Approximate values from a learned model for known or invented materials

Calculations on the (112) surface of tetragonal IrNi2Fe (space group I-4m2) with ML-RPBE yield an O adsorption energy (RPBE) of 0.20 eV.

Calculations on the Al0.25Ga0.75As0.75Sb0.25–In0.625Ga0.375As0.5P0.5 heterointerface grown on GaAs(110) with ML-HSE06 with spin–orbit coupling (remark: this method failed a lab check) yield a valence band offset Ev(first layer) − Ev(second layer) of 0.29 eV.

With ML-r2SCAN, we obtain for YSi2N2 (space group R3m) an E_f of -1.07 eV atom⁻¹.

With ML-HSE06, we obtain for Cs2ReI2Br4 (space group I4/m) an estimated E_gap of 2.49 eV.

With ML-r2SCAN+rVV10 with HSE06 band edges, we obtain for a Tl(0001) coating on MgF2(110) (rutile structure) a φBn of 2.09 eV.

Calculations on the CaHfO3–LaAlxSc1−xO3 (x = 0.25) heterointerface grown on LaAl0.25Sc0.75O3(001) with an ML model of a dielectric-dependent hybrid with spin–orbit coupling (remark: this method failed a lab check) yield a conduction band offset Ec(second layer) − Ec(first layer) of 0.12 eV.

With ML-r2SCAN+rVV10 with HSE06 band edges, we obtain for fluorite CaF2(110) with a fcc Cu(100) overlayer (remark: this method failed a lab check) a φBn of 3.77 eV.

Calculations on the (101) surface of tetragonal Cu2YGe2 (space group I4/mmm) with ML-PBEsol yield a work function of 3.27 eV.

Calculations on monoclinic CuK2P3S9 (space group P21/c) with ML-r2SCAN+rVV10 yield an electron effective mass of 3.9 m_0.

Calculations on CdGaPS (space group P3m1) with ML-r2SCAN yield an optical dielectric constant calculated with r2SCAN of 7.38.

Calculations on the (103) surface of LaScOSe2 (space group P4/nmm) (from the bulk band edges) with ML-HSE06 yield a valence band maximum below the vacuum level of 5.52 eV.

With ML-r2SCAN with HSE06 band edges, we obtain for a lithium-on-mercury substitution in tetragonal HgCuAgSiS4 (space group I-4) (under the most favorable growth conditions for the defect) (remark: further charges may be stable) a formation energy (EF = Eg/2) of 0.21 eV.

Calculations on rhombohedral HfSr2Si2O8 (space group R-3m) with ML-GW (G₀W₀@HSE06) yield an estimated E_gap of 7.73 eV.

Calculations on rhombohedral Sn6La12C (space group R-3) with ML-r2SCAN yield an estimated E_gap of 0.00 eV.

Calculations on Tl2NiThS6 (space group P21/c) with ML-r2SCAN+U, averaged at 300 K yield an average effective mass of holes of 1.45 m_0.

Calculations on monoclinic Ti3Mg2O8 (space group C2/m) with ML-r2SCAN and HSE06 yield an optical dielectric constant of 4.24.

With ML-HSE06, we obtain for cubic Pd3In4O12 (space group I-43d) an estimated E_gap of 2.75 eV.

With ML-r2SCAN, we obtain for monoclinic Pt2Cu10Al7Sc (space group P2/m) an elastic shear modulus of 61 GPa.

Calculations on monolayer SnSe2 on a Tl(0001) electrode with ML-r2SCAN+rVV10 yield a work of separation without relaxation of 0.75 J/m².

With ML-r2SCAN+rVV10, we obtain for monolayer Bi2Te3 on Pt3Sn(111) a work of separation without relaxation of 1.13 J/m².

Calculations on monoclinic Ge3As2C (space group C2/m) with ML-r2SCAN+rVV10, quasi-harmonic to first order yield an αV/3 at 300 K (r2SCAN) of 6.0 ppm/K.

With ML-r2SCAN+rVV10, we obtain for rhombohedral BPS3 (space group R-3) a bulk modulus B of 24.1 GPa.

With ML-r2SCAN+rVV10, we obtain for β-ZrMo2O8(20-1) with a C15 ZrW2(110) overlayer (remark: this method failed a lab check) a work of separation per unit area of 3.75 J/m².

Calculations on antisite bismuth on the aluminum sublattice in orthorhombic Al4Bi2O9 (space group Pbam) with ML-r2SCAN with HSE06 band edges (remark: further charges may be stable) yield a (+1/0) defect level above the top of the valence band of 2.08 eV.

Calculations on an aluminum-on-tin substitution in stannite AZTS with ML-HSE06 (remark: further charges may be stable) yield a (0/−1) defect level above the top of the valence band of 0.08 eV.

Calculations on orthorhombic In2Ag2Mg (space group Immm) with ML-r2SCAN yield a plasma frequency of 7.29 eV.

Calculations on a neutral oxygen-site vacancy in rhombohedral Hf7MgSrO16 (space group R3) (O-rich limit) with ML-r2SCAN yield a formation energy of 6.46 eV.

With ML-r2SCAN, we obtain for monoclinic CuAgAsO4 (space group P21/c) a bulk modulus B of 79 GPa.

Calculations on the GaAs1−xSbx (x = 0.25)–In0.375Al0.625As0.75P0.25 heterointerface grown on In0.375Al0.625Sb(110) with ML-HSE06 with spin–orbit coupling (remark: this method failed a lab check) yield a conduction band offset Ec(second layer) − Ec(first layer) of 0.59 eV.

Calculations on TmYO3 (space group C2) with ML-r2SCAN yield an electron effective mass of 0.54 m_0.

With ML-PBEsol, we obtain for the (130) surface of orthorhombic AgGa3ZrHf3 (space group Cmcm) a work function of 4.20 eV.

With ML-r2SCAN+rVV10, we obtain for a dilute N solute on C's site in C (space group P63/mmc) an E_sol relative to the pure solute element of 1.02 eV.